Compound; Functional; Remark; Result
AlAs–GaP heterointerface grown on GaAs0.875P0.125(110); ML-HSE06 + spin-orbit coupling; this method failed a lab check; ΔEc (GaP relative to AlAs) 0.13 eV
In0.5Ga0.5As/In0.4375Al0.4375Ga0.125As0.1875P0.8125 on InAs(001); ML-HSE06 + spin-orbit coupling; this method failed a lab check; ΔEc (In0.4375Al0.4375Ga0.125As0.1875P0.8125 relative to In0.5Ga0.5As) 0.70 eV
AlAs0.5625P0.4375/AlAs0.875P0.125 on GaAs(001); ML-HSE06 + spin-orbit coupling; this method failed a lab check; ΔEc (AlAs0.875P0.125 relative to AlAs0.5625P0.4375) 0.15 eV
Ge0.375Si0.625–GaAs heterointerface grown on Ge(001); ML-HSE06 + spin-orbit coupling; this method failed a lab check; ΔEc (GaAs relative to Si0.625Ge0.375) 0.39 eV
MgTe/Cd0.5Mg0.5Te on CdTe(001); ML-HSE06 + spin-orbit coupling; this method failed a lab check; ΔEc (Cd0.5Mg0.5Te relative to MgTe) -0.56 eV
In0.1875Al0.75Ga0.0625As–In0.8125Al0.1875As0.75P0.25 heterointerface grown on InP(001); ML-HSE06 + spin-orbit coupling; this method failed a lab check; ΔEc (In0.8125Al0.1875As0.75P0.25 relative to In0.1875Al0.75Ga0.0625As) -0.59 eV
CdSe0.8125S0.1875–Ga0.8125In0.1875Sb heterointerface grown on InP(001); ML-HSE06 + spin-orbit coupling; this method failed a lab check; ΔEc (In0.1875Ga0.8125Sb relative to CdS0.1875Se0.8125) 0.75 eV
Al0.25Ga0.75As0.8125P0.1875/In0.0625Ga0.9375As0.4375P0.5625 on GaSb(001); ML-HSE06 + spin-orbit coupling; this method failed a lab check; ΔEc (In0.0625Ga0.9375As0.4375P0.5625 relative to Al0.25Ga0.75As0.8125P0.1875) -0.07 eV
ZnSe0.9375Te0.0625/In0.3125Ga0.6875P on AlP(001); ML-HSE06 + spin-orbit coupling; this method failed a lab check; ΔEc (In0.3125Ga0.6875P relative to ZnSe0.9375Te0.0625) 0.11 eV
Al0.875Ga0.125As0.5625P0.4375–Ga0.3125In0.6875P heterointerface grown on Ge(110); ML-HSE06 + spin-orbit coupling; this method failed a lab check; ΔEc (In0.6875Ga0.3125P relative to Al0.875Ga0.125As0.5625P0.4375) -0.06 eV
GaAs–ZnTe0.625S0.375 heterointerface grown on GaAs(001); ML-HSE06 + spin-orbit coupling; this method failed a lab check; ΔEc (ZnS0.375Te0.625 relative to GaAs) 0.42 eV
In0.1875Al0.8125As0.125Sb0.875–Ga0.375In0.625As heterointerface grown on GaSb(001); ML-HSE06 + spin-orbit coupling; this method failed a lab check; ΔEc (In0.625Ga0.375As relative to In0.1875Al0.8125As0.125Sb0.875) -1.37 eV
AlP/Si0.03125Ge0.96875 on GaAs(001); ML-HSE06 + spin-orbit coupling; this method failed a lab check; ΔEc (Si0.03125Ge0.96875 relative to AlP) 0.44 eV
InP0.375As0.625–Si heterointerface grown on Ge(110); ML-HSE06 + spin-orbit coupling; this method failed a lab check; ΔEc (Si relative to InAs0.625P0.375) 0.04 eV
InAs0.1875P0.8125/In0.375Al0.625As0.5625Sb0.4375 on InP(001); ML-HSE06 + spin-orbit coupling; this method failed a lab check; ΔEc (In0.375Al0.625As0.5625Sb0.4375 relative to InAs0.1875P0.8125) 0.70 eV
Mg0.5625Cd0.4375Se–In0.4375Al0.1875Ga0.375As heterointerface grown on In0.3125Ga0.6875Sb(001); ML-HSE06 + spin-orbit coupling; this method failed a lab check; ΔEc (In0.4375Al0.1875Ga0.375As relative to Cd0.4375Mg0.5625Se) -0.58 eV